Learned estimates of DFT results for real and hypothetical materials (not calculations).

Calculations on tetragonal AgSbOS [P-4m2, no. 115] with ML-r²SCAN+rVV10 yield a hole mass of 0.74 m_e.
Calculations on the LaRu2(111)/RbLuO2(0001) contact with ML-r²SCAN+rVV10 with HSE06 band edges (remark: this method failed a lab check) yield an electron barrier of 3.46 eV.
With ML-r²SCAN with HSE06's shift, we obtain for glassy Ga5Sb58Te37 (remark: a learned potential made the glass; this method failed a lab check) an estimated Tauc gap of 0.36 eV.
Calculations on the (201) surface plane of monoclinic GaCr5Se8 [C2/m, no. 12] with ML-r²SCAN+rVV10 yield an ionization potential of 5.18 eV.
Calculations on the (001) surface of RbFe2V3O12 [P-1] with an ML model of the study of adsorption in HSE06 (starting from r²SCAN's structures) yield an adsorption energy of O by HSE06 of 3.73 eV.
Calculations on the interface between Ti3Au and Ga2AsP(110) with ML-r²SCAN with HSE06 band edges (remark: this method failed a lab check) yield an electron barrier of 0.95 eV.
With ML-r²SCAN, we obtain for the (100) surface plane of cubic HgY2O4 [Fd-3m, no. 227] an ionization potential of 5.13 eV.
With ML-r²SCAN+rVV10, we obtain for TiN(001) on BaWO4(001) (scheelite structure) (remark: this method failed a lab check) a work of separation of 0.73 J/m².
With ML-r²SCAN with HSE06 band edges, we obtain for a native Si interstitial (Si_i) in orthorhombic Zr2TiSi3O12 [Pmmm, no. 47] (at the defect's most favorable μ limit) (remark: further charges may be stable) a formation energy with Fermi level in mid gap of -0.10 eV.
Calculations on SrF2(110) with a Co(0001) overlayer with ML-r²SCAN+rVV10 with HSE06 band edges yield an electron barrier of 3.85 eV.
With ML-r²SCAN+rVV10 with HSE06 band edges, we obtain for the Sn(110)/CaSe(100) contact (remark: this method failed a lab check) an electron barrier of 1.52 eV.
Calculations on SiO2 with a Zr3Os overlayer with ML-r²SCAN (remark: a learned potential made the glass; this method failed a lab check) yield an effective work function of 3.55 eV.
With ML-r²SCAN+rVV10, we obtain for rhombohedral WGeS4 [R3m, no. 160] (temperature: 300) a mean lattice thermal conductivity with one isotope of each element at 300 K by the Boltzmann equation in r2SCAN of 55 W/(m K).
With ML-r²SCAN+rVV10, we obtain for glassy In0.56Mg0.33Sn0.11O1.39 (remark: a learned potential made the glass) a density of 5.91 g/cm³.
Calculations on BiSbSe3 (2L) with ML-r²SCAN+rVV10 (remark: this method failed a lab check) yield a work of separation of 0.290 J/m².
Calculations on monoclinic K2CaNpSe4 [P2/m, no. 10] with ML-r²SCAN+rVV10 yield a hole mass of 1.57 m_e.